Task: estimate the ML-r²SCAN result for intermetallic Ti2Tc3Fe in P6_3/mmc.
Answer: shear modulus of elasticity 55 GPa

Task: estimate the ML-r²SCAN+U result for CaAu2F8 (calcium gold fluoride) in R3m.
Answer: effective mass of a hole (m*_h) 7.9 m₀

Q: What does ML-r²SCAN give for the (011) surface plane of MnTe (manganese telluride) in Ibam?
A: The ionisation energy is 5.46 eV.

Q: What does ML-r²SCAN+rVV10 give for zinc(0001)/rhombohedral trifluoride-type aluminum fluoride (11−20) (remark: this method failed a lab check)?
A: The interface separation energy is 0.22 J/m^2.

Task: estimate the ML-r²SCAN with HSE06's shift result for amorphous Al39Si9Sb6Te46 (at.%) (remark: a learned potential made the glass; this method failed a lab check).
Answer: estimated Tauc-plot optical bandgap 1.36 eV

Task: estimate the ML model of the study of a defect (r²SCAN+rVV10, against HSE06's band edges) result for an As_Te center in ordered Ba0.25Sr0.75Te in P3_121 (remark: further charges may be stable).
Answer: ΔH_f of the defect at E_F = E_VBM + E_g/2 in its most favorable growth limit 0.63 eV

Task: estimate the ML-r²SCAN result for a V_O^{0} center in K2HoTaGe3Mo2O17 in C2 (at the O-rich extreme).
Answer: energy of formation 3.10 eV

Task: estimate the ML-r²SCAN+rVV10 result for Cd3In2Te6 (cadmium indium telluride) in C2.
Answer: effective mass of a hole (m*_h) 0.56 m₀

Q: What does ML-r²SCAN give for a Pt3Ag/a-ZrO2 gate stack, interfacial oxygen 2 nm⁻² (remark: a learned potential made the glass; this method failed a lab check)?
A: The Φ_m,eff is 5.33 eV.

Task: estimate the ML-r²SCAN+rVV10 on a learned potential's paths result for Cd vacancy hopping in ordered Cd0.75Zn0.25Te in Pmn2_1 (ion charge: 1, path: the easiest).
Answer: activation energy for migration 0.92 eV

Q: What does ML-HSE give for Tl2BaPu2O7 (thallium barium plutonium oxide) in I4/mmm?
A: The estimated energy gap is 2.37 eV.

Task: estimate the ML-HSE06 + SOC result for the Al0.625Ga0.375P0.3125Sb0.6875–AlAs0.875P0.125 heterointerface on a (001) GaAs substrate (remark: this method failed a lab check).
Answer: VBM of Al0.625Ga0.375P0.3125Sb0.6875 relative to AlAs0.875P0.125 1.17 eV

Task: estimate the ML-r²SCAN result for intermetallic LaNiBiZn in Pm.
Answer: bulk modulus 73 GPa

Task: estimate the ML-r²SCAN result for Sr12Be2Cd2W9Se25 in Pnma.
Answer: ΔE_f -1.32 eV per atom

Task: estimate the ML-r²SCAN+rVV10 result for cubic yttrium dihydride (111) deposited on tetragonal barium titanate (100) (remark: this method failed a lab check).
Answer: work of separation per unit area 1.79 J/m^2

Q: What does ML-r²SCAN give for ordered SrLa4Sn0.5Si2.5O13 in P1?
A: The estimated energy gap is 4.86 eV.

Q: What does ML-r²SCAN+rVV10 give for orthorhombic Ba3P4(010) deposited on cubic zinc telluride (110) (remark: this method failed a lab check)?
A: The work of separation per unit area is 0.63 J/m^2.

Q: What does ML-r²SCAN+rVV10 give for Ca3AlAs3 (calcium aluminum arsenide) in Pnma (T/K = 300)?
A: The lattice thermal conductivity κ_pure of isotopically pure material is 2.68 W/mK.

Task: estimate the ML-r²SCAN result for CaNb2O4 (calcium niobium oxide) in Pbcm.
Answer: ε(0) 11.9

Task: estimate the ML-r²SCAN result for SePt12 (100) in I4/mmm.
Answer: surface formation energy 1.31 J/m^2

Q: What does ML-r²SCAN+rVV10 give for the (102) surface plane of ZnSnN2 (zinc tin nitride) in I-42d?
A: The ionisation energy is 5.48 eV.

Task: estimate the ML-r²SCAN+rVV10 result for RbLaTe4 (rubidium lanthanum telluride) in P4/nbm.
Answer: ΔE_f -1.18 eV per atom

Task: estimate the ML-r²SCANh result for NaBaMgBiO4 in I-4.
Answer: ΔE_f -2.14 eV per atom

Task: estimate the ML-r²SCAN+rVV10 with HSE06 band edges result for a Ge_Cu center in CuGa2AsTe2 in I-4m2 (at the defect's most favorable μ limit) (remark: further charges may be stable).
Answer: E_form (E_F at midgap) 1.62 eV

Task: estimate the ML-r²SCAN result for SiO2/HfO2 (amorphous, oxide dipole layer with Ba/Sr = 75/25) (remark: a learned potential made the glass; this method failed a lab check; the HfO2 is largely crystalline).
Answer: threshold voltage shift ΔV_th -1.325 V

Q: What does ML-HSE give for N on O's site in BiV3O9 in C2221 (remark: further charges may be stable)?
A: The acceptor level (0/-1) above E_v is 1.59 eV.

Q: What does ML-r²SCAN with HSE06 band edges give for a H_i center in PoO2 in Fm-3m (at the defect's most favorable μ limit) (remark: further charges may be stable)?
A: The E_form (E_F at midgap) is 0.23 eV.

Q: What does ML-r²SCAN give for PbCeV2O8 (lead cerium vanadium oxide) in P3?
A: The effective mass of a hole (m*_h) is 2.84 m₀.

Q: What does ML-HSE06 on a learned potential's paths give for Li vacancy hopping in NaLiBe3O4 (sodium lithium beryllium oxide) in P-1 (ion charge: 2, path: the easiest)?
A: The activation energy for migration is 0.82 eV.

Task: estimate the ML-r²SCAN result for a dilute Fe impurity in α-Cr.
Answer: E_sol relative to the pure solute element 0.59 eV

Task: estimate the ML-HSE06 on a learned potential's paths result for Nb migration by the vacancy mechanism in YbNbO4 in C2/c (charge: 2, path: the easiest).
Answer: activation energy for migration 2.35 eV

Task: estimate the ML-r²SCAN result for intermetallic NbW3 (110) in Pm-3n.
Answer: surface formation energy 3.40 J/m^2